Learned estimates of DFT results

We ran ML-HSE on P30H20Cd3N14S12 (space group P-1) and found that its predicted energy band gap is 3.13 eV.
When a-Ca2Y2O5 deposited on GaN is calculated with ML-r2SCAN with hybrid band edges (remark: a learned potential made the glass; this method failed a lab check), the conduction-edge offset (Ca2Y2O5 relative to GaN) is 1.29 eV.
When the In0.1875Al0.8125As0.5P0.5–GaAsP (P content 31.25%) heterointerface, strained to GaAs (110) is calculated with ML-HSE06 + spin-orbit coupling (remark: this method failed a lab check), the VBM of In0.1875Al0.8125As0.5P0.5 relative to GaAs0.6875P0.3125 is -0.56 eV.
When a neutral Al vacancy (V_Al) in TiNiSi-type TbPdAl (Al-rich regime) is calculated with ML-r²SCAN, the formation energy is 2.04 eV.
We ran ML-HSE06 + spin-orbit coupling on the In0.375Ga0.625As0.125Sb0.875–Al0.25Ga0.75As0.5Sb0.5 heterointerface, strained to GaSb (001) (remark: this method failed a lab check) and found that its CBM of Al0.25Ga0.75As0.5Sb0.5 relative to In0.375Ga0.625As0.125Sb0.875 is 0.04 eV.
We ran ML-r2SCAN+rVV10 on amorphous Nb86Al14 oxide (remark: a learned potential made the glass) and found that its density is 4.06 g/cc.
When Li12Sb4S13 (space group I-43m) is calculated with ML-r²SCAN, the predicted energy band gap is 2.49 eV.
We ran ML-r2SCAN+rVV10 on the Mo5Si3 (110) [I4/mcm]/CuGaTe2 (110) [I-42d] interface (remark: this method failed a lab check) and found that its W_sep is 2.09 J m-2.
We ran ML-r²SCAN on Pb0.46W0.32Zr0.22O1.86 glass (remark: a learned potential made the glass) and found that its εs is 18.6.
When BiPO4 (0001) [P3121] with a Ba2OTe (001) [P4/nmm] overlayer is calculated with ML-r2SCAN+rVV10 with HSE06 band edges, the VBM of Ba2OTe relative to BiPO4 is 2.34 eV.
We ran ML-r2SCAN with HSE06 band edges on S vacancy in ZnS (space group Fm-3m) (in the growth that favours it most) (remark: further charges may be stable) and found that its formation energy with the Fermi level at midgap is -0.02 eV.
When Co on Ca's site in Ca2ZrO4 (space group Pbam) is calculated with ML-r2SCAN with HSE06 band edges (remark: further charges may be stable), the (0/+) donor level above the valence band is 1.87 eV.
When Ge0.90625Sn0.09375/Si0.78125Ge0.21875 on GaAs(001) is calculated with ML-HSE06 + spin-orbit coupling (remark: this method failed a lab check), the VBM of Ge0.90625Sn0.09375 relative to Si0.78125Ge0.21875 is 0.71 eV.
We ran ML-r²SCAN on Sc4MgCu5 intermetallic (space group P4/mmm) and found that its E_form is -0.22 eV atom⁻¹.
When NaAlP2S6 (space group Fdd2) is calculated with ML-r2SCAN+rVV10, the modulus of elasticity in shear is 13.7 GPa.
When the (110) facet of HfZrB3 (hafnium zirconium boride) (space group Cmcm) is calculated with ML-r²SCAN, the electron work function is 3.81 eV.